ML-r2SCAN+rVV10 gives non-crystalline Ca0.59Al0.22Si0.19O1.3 (remark: a learned potential made the glass) a Young's modulus (Y) of 80 GPa. ML-r2SCAN+rVV10 gives amorphous Zr57Ni33Zn10 oxide (remark: a learned potential made the glass) a Young's modulus (Y) of 129 GPa.